Surrogate-model predictions

perovskite SrBiO3 (011)/hexagonal MoTe2 (0001) stack; ML-predicted r²SCAN+rVV10; work of separation (WoS) 0.28 J/m2
Pt3Sn (111) on a LaScO3 (100) substrate; ML-predicted r²SCAN+rVV10 (remark: this method failed a lab check: a work of adhesion's change between two substrates); interfacial cleavage energy 1.24 J/m2
P63/mmc PtSb(10-10) on Fm-3m La(111); ML-predicted r²SCAN+rVV10; work of separation (WoS) 2.55 J/m2
trigonal TiSe2 (0001)/ferroelectric orthorhombic ZrO2 (100) stack; ML-predicted r²SCAN+rVV10 (remark: this method failed a lab check: work of separation); work of separation (WoS) 0.3 J/m2
P63/mmc V2AlC(0001) on P63/mmc Zn(0001); ML-predicted r²SCAN+rVV10; work of separation (WoS) 3.27 J/m2
D022 NbGa3 (001)/cubic Cu3Au (110) stack; ML-predicted r²SCAN+rVV10; work of separation (WoS) 3.14 J/m2
P63/mmc Ru(10-11) on Pm-3m TaIr3(111); ML-predicted r²SCAN+rVV10; work of separation (WoS) 5.89 J/m2
Fd-3m YRh2(111) on Fm-3m Li2S(111); ML-predicted r²SCAN+rVV10 (remark: this method failed a lab check: work of separation); work of separation (WoS) 1.5 J/m2